# Properties predicted by machine learning for real and hypothetical materials (not simulated directly)

Calculations on amorphous 77SiO2–23MgO (mol%) with ML-r2SCAN (remark: a learned potential made the glass) yield an estimated band gap including tail states of 4.49 eV.
Calculations on a (11-20)-oriented surface of Pd4Cu3La3C2S12 (space group P3m1) with ML-r²SCAN+rVV10 yield a γ_surf of 0.81 J m⁻².
With ML-r2SCAN, we obtain for amorphous Ta40Hf28Sn20Ge12 oxide (remark: a learned potential made the glass) a static dielectric constant of 15.6.
With ML-PBEsol, we obtain for HgPdSi (space group I4/mmm) a formation enthalpy of -0.21 eV atom⁻¹.
Calculations on the AlGaAs2(110)–ZrRuSi interface with ML-r2SCAN yield an interface energy of 0.92 J m⁻².
Calculations on a tetragonal AlInP2(112) [zincblende (110)]/orthorhombic InI(111) junction with ML-r²SCAN+rVV10 (remark: this method failed a lab check) yield a work of separation W_sep of 0.60 J m⁻².
Calculations on a (100)-oriented surface of GeTa2Te2Se2 (space group P21/c) with ML-r²SCAN+rVV10 yield a γ_surf of 0.17 J m⁻².
With ML-r2SCAN, we obtain for In28Al3BO48 (space group P-1) a formation enthalpy of -1.95 eV atom⁻¹.
With ML-r2SCAN, we obtain for Cu5NbC4 (space group C2/m) a plasma energy ħω_p (r2SCAN) of 3.92 eV.
With ML-r2SCAN, we obtain for carbon in hexagonal close-packed cobalt at 900 K a GB segregation free energy of -0.54 eV.
Calculations on a fluorite-type NiSi2(110) contact on tetragonal ZrO2(001) with ML-r²SCAN+rVV10 with HSE06 band edges (remark: this method failed a lab check) yield an n-SBH of 1.07 eV.
Calculations on CsZrF4 (space group P4/nmm) with ML-r²SCAN+U and HSE06 yield a clamped-ion dielectric permittivity ε(∞) of 2.47.
Calculations on GaAs0.6875Sb0.3125/In0.3125Ga0.6875As0.6875P0.3125 on GaAs(001) with ML-HSE06 + spin-orbit coupling (remark: this method failed a lab check) yield a conduction band offset (second layer relative to the first layer) of -0.17 eV.
With ML-r²SCAN+rVV10, we obtain for amorphous B63La31C6 (density 2.229 g/cm³) (remark: a learned potential made the glass) a Young's modulus of 98 GPa.
Calculations on the c-BN(001)–La3Sn7 interface with ML-r²SCAN with HSE06 band edges (remark: this method failed a lab check) yield an n-SBH of 3.71 eV.
With ML-r2SCAN, we obtain for crystalline WScN2 on top of amorphous HfSiO4 (remark: a learned potential made the glass; this method failed a lab check) an effective work function of the metal on the dielectric of 4.27 eV.